Neural-network predictions (not calculations):

With ML-r²SCAN+rVV10, we obtain for glassy Ta16.6Ti11.2Sr4.2O68.1 (remark: a learned potential made the glass) an energy of formation from the elements of -3.2 eV/atom.

With ML-r²SCAN, we obtain for the Ba-Sr-Cu compound BaSr2Cu2 (space group P4/mbm, No. 127) a predicted VBM–CBM gap of 0.0 eV.

Calculations on the neutral point defect Va_Fe in NbFeSi2 (niobium iron silicide) (space group Pbam, No. 55) (iron chemical potential at its upper limit) with ML-r²SCAN yield a formation energy of 1.6 eV.

Calculations on a (001) slab of Ta-Mo-Ir compound Ta4Mo3Ir (space group Pmmm, No. 47) with ML-r²SCAN yield an E_vac − E_F of 4.6 eV.

With ML-r²SCAN, we obtain for the neutral point defect Va_S in In2GeS4 (space group Pnma, No. 62) (sulfur chemical potential at its upper limit) a formation energy of 2.2 eV.

Calculations on a (111) slab of Cr2Th2BaK3O12 (space group Fdd2, No. 43) with ML-GGA-PBEsol yield a surface energy per unit area of 0.5 J m⁻².

Calculations on NZP-type CaHf4P6O24 (calculated at 300 K) with ML-r²SCAN yield a phonon thermal conductivity of the isotopically pure crystal of 1.1 W/(m·K).

With ML-r²SCAN, we obtain for β-Ga2O3 (001) with a ZrAg overlayer an interface energy per unit area of -3.2 J m⁻².